ZnSmCsTe3 (C2) was studied in ML-r²SCAN and HSE06, where its total (electronic + ionic) dielectric constant equals 11.2.

Within ML-HSE, the (11-20) surface of LaSiCN (P3m1) (from the bulk band edges) is found to have a valence band maximum below the vacuum level of 3.66 eV.

Cu(001) deposited on Sr-terminated SrZrO3(101) was studied in ML-r²SCAN+rVV10 with HSE06 band edges, where its n-SBH equals 1.77 eV.

a film of V3Rh on 6H-SiC(0001) was studied in ML-r²SCAN with HSE06 band edges (remark: this method failed a lab check), where its n-SBH equals 0.85 eV.

ScPbPO6 (P42nm) was studied in ML-r²SCAN, where its total (electronic + ionic) dielectric constant equals 17.8.

Within ML-r²SCAN+rVV10, amorphous 63.9Ga2O3·18ZnO·18SnO2 (remark: a learned potential made the glass) is found to have a tensile modulus of 118 GPa.

Within ML-r²SCAN+rVV10, a-Ge14As47Se39 (remark: a learned potential made the glass) is found to have a mass per unit volume of 4.50 g/cc.

Within ML-r²SCAN+U+rVV10, Sr5CrNi2Cl12F6 (P4mm) is found to have an estimated VBM–CBM gap of 0.50 eV.

MoSi2-type OsAl2(101)/trigonal Te(10-10) was studied in ML-r²SCAN+rVV10 (remark: this method failed a lab check), where its work of separation per unit area equals 1.90 J/m².

Sc5Pb3 on Si(111) was studied in ML-r²SCAN with HSE06 band edges (remark: this method failed a lab check), where its n-SBH equals 0.21 eV.

Within ML-HSE, Sm on Mg's site in Sm2MgS4 (Fd-3m) (remark: further charges may be stable; 4f levels left out) is found to have a (1+/0) level relative to the valence band maximum of 2.53 eV.

NdLi3P2 (P-3m1) was studied in ML-r²SCAN, where its m_e* equals 0.32 m₀.